ML estimates for known or invented materials:

[ML-r2SCAN] Ca2In–InGaAs2(001) interface: interface energy = -1.3 J/m²
[ML-r2SCAN] W2B–CdSe(000-1) interface: interface energy = 1.9 J/m²
[ML-r2SCAN] NbSi2 on GaN(000-1): interface energy = 1.7 J/m²
[ML-r2SCAN] Zr3Si2–β-Ga2O3(-201) interface: interface energy = -3.0 J/m²